At the ML-r²SCAN level, crystalline Zr3MoN4 on an amorphous HfO2 substrate (remark: a learned potential made the glass; this method failed a lab check) shows an effective work function (EWF) of 3.48 eV.
According to ML-r2SCAN+rVV10, monoclinic Na3AgGe2Te2Se4 in C2/m has a hole mass of 0.90 mₑ.